Within ML-r²SCAN, tetragonal PtPdIr12Al2 (P4mm, tetragonal) is found to have a real part ε_1 of the complex permittivity for 633 nm light of -18.